# ML estimates

Task: estimate the ML-HSE06 result for K2SrPb2S4 in C2/m.
Answer: predicted band gap 1.93 eV

Q: What does ML-r2SCAN give for Li3MgZn in Immm (remark: without LO-TO splitting)?
A: The highest zone-center phonon is 393 cm⁻¹.

Q: What does ML-r²SCAN+rVV10 give for the (310) surface plane of Zr2NbO2N3 in Cmc21?
A: The surface energy is 1.48 J/m².

Q: What does ML-r2SCAN give for the (110) surface plane of Sr3AuCaAlAs3 in C2221?
A: The surface energy is 0.69 J/m².